A fitted model's guesses for known or invented materials.

compound  symmetry  system  theory  result
BaIrNiO₆  P312  -  ML-r2SCAN+U and HSE06  largest shear thickness coupling k2 1 %
Co₂Hf₂Mg  Immm  -  ML-r²SCAN  magnon bandwidth 449 meV
Bi₂NiO₁₃PbTlV₃  P1  -  ML-r²SCAN  lead of parallel spins over the best other order -2 meV per magnetic atom
Ca₃GaN₃  P2₁/c  for T = 300 K  ML-r²SCAN  frequency below which heat is carried (90%) 193 cm-1
Ti2NiPt3  I212121  -  ML-r²SCAN  bulk over shear modulus 2.7
AuCr₃Se₇Te₄  C2/m  -  ML-r2SCAN+rVV10  sunlight absorbed by an opaque piece 55 %
HfZn3Ir2Pd2  F-43m  -  ML-r²SCAN  transverse sound speed 1.9 km/s
MgNi2O4  I41/amd  at 300 K  ML-r2SCAN+U  median free path (heat carriers) 77 nm